Surrogate-model predictions

At the estimated HSE06 level, a complex of P replacing O and a H interstitial defect (P(O)–Hᵢ) in rutile TiO₂ shows a binding energy (P(O)⁻ + Hᵢ⁺ ⇌ (P(O)-Hᵢ)⁰, positive if bound) of 0.38 eV.